Output of a DFT surrogate for real and hypothetical materials (not first-principles results).

Within ML-DFT-r2SCAN, Ba2NbO(PO4)2F (P21/c) (remark: without LO-TO splitting) is found to have an ω<sub>max</sub>(Γ) of 1168 cm-1.
monoclinic LuSiO<sub>2</sub>(BO<sub>3</sub>) (P2<sub>1</sub>/c) was studied in ML-DFT-r2SCAN (remark: without LO-TO splitting), where its ω<sub>max</sub>(Γ) equals 1374 cm-1.
tetragonal RbTlH<sub>2</sub>Cl<sub>4</sub> (I422) was studied in ML-r2SCAN+rVV10 (remark: without LO-TO splitting), where its ω<sub>max</sub>(Γ) equals 1486 cm-1.
BaYO₂(NO₃) (No. 8) was studied in ML-DFT-r2SCAN (remark: without LO-TO splitting), where its ω<sub>max</sub>(Γ) equals 1483 cm-1.
monoclinic RbBe<sub>2</sub>B<sub>3</sub>O<sub>7</sub> (C2/c) was studied in ML-DFT-r2SCAN (remark: without LO-TO splitting), where its ω<sub>max</sub>(Γ) equals 1475 cm-1.
Within ML-DFT-r2SCAN, orthorhombic ZnSnF<sub>4</sub> (Pnna) (remark: without LO-TO splitting) is found to have an ω<sub>max</sub>(Γ) of 503 cm-1.
Within ML-DFT-r2SCAN, Nb5N6 (P63/mcm) (remark: without LO-TO splitting) is found to have an ω<sub>max</sub>(Γ) of 665 cm-1.
rhombohedral BaNi(CO<sub>3</sub>)<sub>2</sub> (R-3m) was studied in ML-r2SCAN+U (remark: without LO-TO splitting), where its ω<sub>max</sub>(Γ) equals 1458 cm-1.
tetragonal AgScS<sub>2</sub> (I-42d) was studied in ML-HSE06+D3 (remark: without LO-TO splitting), where its ω<sub>max</sub>(Γ) equals 376 cm-1.
rhombohedral CsPd<sub>2</sub>O<sub>3</sub> (R-3m) was studied in ML-DFT-r2SCAN (remark: without LO-TO splitting), where its ω<sub>max</sub>(Γ) equals 573 cm-1.
Within ML-DFT-r2SCAN, FeO2 (Pa-3) (remark: without LO-TO splitting) is found to have an ω<sub>max</sub>(Γ) of 664 cm-1.
Within ML-DFT-r2SCAN, triclinic PtZr<sub>7</sub>O<sub>16</sub> (P1) (remark: without LO-TO splitting) is found to have an ω<sub>max</sub>(Γ) of 746 cm-1.